# Machine-learning estimates for materials that may not exist (not calculations)

BaPbO2 [P21/c] was studied in ML-HSE06, of the electrons alone, at long wavelengths, where its optical anisotropy Δn equals 0.06.
Within ML-hybrid DFT (HSE06), MnSn(AlO3)2 [R-3] is found to have an optical anisotropy Δn of 0.05.
GdCo3Fe4O12 [Im-3] was studied in ML-r2SCAN+U and PBEsol+U, where its optical anisotropy Δn equals 0.01.
Within ML-hybrid DFT (HSE06), Lu2Mg6Ti4S2O15 [I4/mmm] is found to have an optical anisotropy Δn of 0.08.
K2BaOs4O12 [R-3] was studied in ML-hybrid DFT (HSE06), where its optical anisotropy Δn equals 0.58.
Within ML-r2SCAN+U and HSE06, HfZn3Co3Ni2Pt6O22 [P-1] is found to have an optical anisotropy Δn of 0.17.
Pb7SnTe8 [Fm-3m] was studied in ML-r2SCAN, of the electrons alone, at long wavelengths, where its optical anisotropy Δn equals 0.00.
BaSrSiO4 [R32] was studied in ML-r2SCAN0, of the electrons alone, at long wavelengths, where its optical anisotropy Δn equals 0.02.